Surrogate-model predictions

ML-predicted r2SCAN+rVV10 run on Pm-3m YbPd(111) on P-3m1 TiSe2(0001) finished: ideal work of separation (W_sep) = 1.62 J/m^2